Properties predicted by machine learning for possibly hypothetical materials (not simulated directly)

| Formula | Method | Barrier height ΦBn [eV] |
|---|---|---|
| Pb(001) bonded to BaO-ended BaZrO3(001) | ML-r²SCAN+rVV10 with HSE06 band edges | 2.0 |
| Hf(0001) bonded to anatase-structured TiO2(001) | ML-r²SCAN+rVV10 with HSE06 band edges | 0.0 |
| Pt(111) bonded to rutile-structured TiO2(100) | ML-r²SCAN+rVV10 with HSE06 band edges | 0.6 |
| Rh(001) bonded to corundum-structured Ga2O3(01−12) | ML-r²SCAN+rVV10 with HSE06 band edges | 1.6 |
| CuZn(110) bonded to LaInO3(001) | ML-r²SCAN+rVV10 with HSE06 band edges | 1.6 |
| Nb(110) bonded to quartz-structured GeO2(0001) | ML-r²SCAN+rVV10 with HSE06 band edges | 0.8 |
| Pt3Sn(111) bonded to BaO(001) | ML-r²SCAN+rVV10 with HSE06 band edges | 1.7 |
| Al(111) bonded to baddeleyite-structured ZrO2(−111) | ML-r²SCAN+rVV10 with HSE06 band edges | 1.1 |
| Pt3Sn(111) bonded to BeAl2O4(100) | ML-r²SCAN+rVV10 with HSE06 band edges | 5.6 |
| Na(110) bonded to CdF2(110) | ML-r²SCAN+rVV10 with HSE06 band edges | -0.2 |
| CuZn(110) bonded to CaZrO3(001) | ML-r²SCAN+rVV10 with HSE06 band edges | 1.9 |
| Fe(110) bonded to zinc blende-structured SiC(110) | ML-r²SCAN+rVV10 with HSE06 band edges | 0.5 |
| CuPd(110) bonded to baddeleyite-structured HfO2(−111) | ML-r²SCAN+rVV10 with HSE06 band edges | 2.3 |
| La(111) bonded to AlF3(01−12) | ML-r²SCAN+rVV10 with HSE06 band edges | 2.3 |
| Al(111) bonded to α-cristobalite-structured SiO2(101) | ML-r²SCAN+rVV10 with HSE06 band edges | 3.2 |
| Bi(0001) bonded to BeO(11−20) | ML-r²SCAN+rVV10 with HSE06 band edges | 5.1 |